Please note that all values here are machine-learned estimates of the indicated method's results, not actual calculations or measurements. Some random noise has been added.

Note that the ML-predicted HSE06 E_bind for neutral pair from neutral constituents (energy released on pairing) for the complex formed by a chromium interstitial and a substitutional manganese impurity in diamond cubic silicon is 2.7 eV.
The segregation energy (energy change on moving the dopant from inside the semiconductor to its most stable interface site) that ML-predicted r2SCAN assigns to an extra N atom between lattice sites at the interface that Si(001) forms with Y2Au (remark: an idealized interface) is about -2.6 eV.
Q: What is the ML-predicted r²SCAN+rVV10 work of separation for the interface between AgMg(110) and W2B(101) containing S at a coverage of 1/3 ML (remark: this method has passed no lab check, and failed one on pairs that react)? A: 1.8 J m-2.
Question: For Ca$_\text{Si}$-Bi$_\text{Si}$ in zincblende Si$_{0.5}$Ge$_{0.5}$ (an ordered alloy), what is the binding energy (positive if they attract) (between neutral defects) in ML-predicted HSE06? Answer: 1.1 eV.
The ML-predicted r2SCAN prediction for the best-site segregation energy of As substituting for Si sitting between the PtAl2 film and the Si(110) surface (remark: an idealized interface) is -0.74 eV.
The association energy for neutral defects (energy released on pairing) that ML-predicted HSE06 assigns to Ga on Mo's site next to interstitial Pd in 2H-MoS2 (P63/mmc) is 1.6 eV.
The entry for the Li_Ge–Pd_Ge complex in zinc blende GeSi (ordered alloy) records the ML-predicted HSE06 pair binding energy (neutral defects, positive = bound) as about 0.34 eV.
Checked the ML-predicted r2SCAN interfacial segregation energy for an interstitial Pt atom where SrSi meets SiGe(110) (remark: an idealized interface) and got -3.11 eV.
In ML-predicted HSE06, the E_bind for neutral pair from neutral constituents (energy cost of separating the pair) associated with Zn_Si-Co_i in zincblende Si0.5Ge0.5 (F-43m, No. 216, compositionally ordered alloy) is about 1.66 eV.
As for the N–S complex (N_P–S_P) in indium phosphide (InP), the binding energy of the complex (energy released on pairing) for neutral pair from neutral constituents with ML-predicted HSE06 comes out at 0.2 eV.
The ML-predicted HSE06 prediction for the pair binding energy (neutral pair from neutral constituents, positive means attraction) of the complex formed by Nb replacing Si and In replacing Si (Nb_Si–In_Si) in zinc-blende SiGe (ordered alloy structure) is about 1.5 eV.
ML-predicted r²SCAN+rVV10 predicts the relaxed film-substrate work of separation for TiAl(101) deposited over a sheet density of 3.7e14 C atoms per cm² on Al-terminated Ti2AlN(0001) (remark: this method has passed no lab check, and failed one on pairs that react) to be 3.01 J m-2.
Result for Ba_Mo-P_S in 2H-MoS2, ML-predicted HSE06 level, E_bind (positive means attraction) for neutral defects: about 0.4 eV.
Question: For interstitial H placed at the Mg-on-Si(110) interface (remark: an idealized interface), what is the segregation energy per dopant atom in ML-predicted r2SCAN? Answer: -1.82 eV.
The ML-predicted HSE06 result for the E_bind (neutral defects, positive = bound) of a silver interstitial defect complexed with hydrogen incorporated on the oxygen sublattice (Ag(i)–H(O)) in θ-alumina (C2/m) is 4.0 eV.
With exchange and correlation described by ML-predicted r2SCAN, the segregation energy for an interstitial Mn atom at the interface of Li (bcc) on SiGe(001) (remark: an idealized interface) is -0.5 eV.
